Estimated by a model fitted to DFT

According to estimated r²SCAN+rVV10, orthorhombic SiS₂(010)/orthorhombic Bi₂MoO₆(110) has a work of separation of 0.24 J/m². At the estimated r²SCAN+rVV10 level, cubic Ir(110)/orthorhombic InI(010) (remark: this method failed a lab check: work of separation) shows a work of separation of 1.76 J/m². At the estimated r²SCAN+rVV10 level, orthorhombic InI(001)/tetragonal Cu₂ZnGeS₄(110) shows a work of separation of 0.55 J/m². According to estimated r²SCAN+rVV10, cubic BaNbO₃(110)/hexagonal V₂AlC(0001) has a work of separation of 2.43 J/m². At the estimated r²SCAN+rVV10 level, Os(0001) on TiO2(101) (anatase structure) (remark: this method failed a lab check: a work of adhesion's change between two substrates) shows a work of separation of 1.23 J/m². At the estimated r²SCAN+rVV10 level, Fm-3m TaC(100) on P42/mnm GeO2(100) (remark: this method failed a lab check: work of separation) shows a work of separation of 1.66 J/m². According to estimated r²SCAN+rVV10, hexagonal NdGa₂(0001)/hexagonal Ti₂AlC(0001) has a work of separation of 3.72 J/m². According to estimated r²SCAN+rVV10, orthorhombic Nb₃B₄(001)/hexagonal Re(101̄0) has a work of separation of 4.91 J/m². At the estimated r²SCAN+rVV10 level, rhombohedral AgScO₂(0001)/trigonal Tm₂O₂S(0001) shows a work of separation of 1.03 J/m². According to estimated r²SCAN+rVV10, cubic K₂PdCl₆(110)/cubic SrTiO₃(110) has a work of separation of 0.49 J/m². At the estimated r²SCAN+rVV10 level, Pnnm PtGe2(110) on P4/mmm TiAlN2(001) [rock salt (100)] shows a work of separation of 1.75 J/m². At the estimated r²SCAN+rVV10 level, I4/mcm Mo5Si3(101) on P6/mmm ZrB2(0001) shows a work of separation of 4.65 J/m². According to estimated r²SCAN+rVV10, α-SrTa₂O₆(100)/rhombohedral LaAlO₃(101̄4) has a work of separation of 3.33 J/m². According to estimated r²SCAN+rVV10, β-Ta₂N(0001)/cubic Laves phase YRh₂(111) has a work of separation of 4.12 J/m². According to estimated r²SCAN+rVV10, hexagonal NiSb(101̄1)/hexagonal AuSn(0001) has a work of separation of 2.07 J/m². At the estimated r²SCAN+rVV10 level, orthorhombic PdGe(111)/cubic RuAl(110) shows a work of separation of 3.43 J/m².